Machine-learning estimates, not calculations

[ML-r2SCAN+rVV10] CuPd(110) deposited on N-terminated MoN(11−20) (δ-MoN structure) (remark: this method has passed no lab check, and failed one on pairs that react): W_sep = 2 J/m2
[ML-r2SCAN+rVV10] NiAl(110) deposited on Al2O3(11−20) (corundum structure) (remark: this method failed a lab check: a work of adhesion's change between two substrates): W_sep = 1.8 J/m2
[ML-r2SCAN+rVV10] Fm-3m Ni(111) on P-3m1 CaCd2As2(0001) (remark: this method failed a lab check: work of separation): W_sep = 1.8 J/m2
[ML-r2SCAN+rVV10] CaSe(100) (Fm-3m) on MgO(100) (Fm-3m): W_sep = 0.4 J/m2